# Output of a DFT surrogate (not first-principles results)

Within ML-r2SCAN+rVV10, Fm-3m LaN(100) on P63/mmc WSe2(0001), fit 2 (remark: this method failed a lab check) is found to have a work of separation per unit area of 0.54 J/m². disodium peroxide (space group C2/c) was studied in ML-PBEsol, where its shear modulus G equals 25.8 GPa. monolayer BiOI in contact with Pt$_3$Sn(111) was studied in ML-r2SCAN+rVV10 with HSE06 band edges (remark: this method failed a lab check), where its barrier height Φ$_{Bn}$ equals 0.02 eV. Within ML-r2SCAN, Pd4Pb3Si (space group Pm) is found to have a shear modulus G of 27.1 GPa.